Output of a DFT surrogate for known or invented materials:

When half-Heusler DyNiSb is calculated with ML-r2SCAN+rVV10 (remark: without LO-TO splitting), the highest zone-center phonon is 179 cm-1.
When cubic potassium strontium iridium hydride (KSrIrH6) (#216) is calculated with ML-DFT (r2SCAN) (remark: without LO-TO splitting), the highest zone-center phonon is 2009 cm-1.
We ran ML-r2SCAN+rVV10 on monoclinic LiSeCN (#3) (remark: without LO-TO splitting) and found that its highest zone-center phonon is 2254 cm-1.
We ran ML-HSEsol on triclinic KAgNb4P2S20 (#1) (remark: without LO-TO splitting) and found that its highest zone-center phonon is 620 cm-1.